ML-r2SCAN+rVV10 with HSE06 band edges gives a Pm-3n Mo3Si (100) contact to Fm-3m PbS (100) (remark: this method failed a lab check) an n-type barrier height of 0.0 eV.
ML-r2SCAN+rVV10 with HSE06 band edges gives a Fm-3m Ag (100) contact to Cmc21 Bi2SiO5 (100), lattice match 3 (remark: this method failed a lab check) an n-type barrier height of 0.9 eV.
ML-r2SCAN+rVV10 with HSE06 band edges predicts that a Fm-3m Co2FeGa (100) contact to F-43m Li2AgSb (110) (remark: this method failed a lab check) has an n-type barrier height of 0.8 eV.
ML-r2SCAN+rVV10 with HSE06 band edges gives a Pm-3m ScAl3 (110) contact to I4/mcm Ba3SiO5 (001) (remark: this method failed a lab check) an n-type barrier height of 2.0 eV.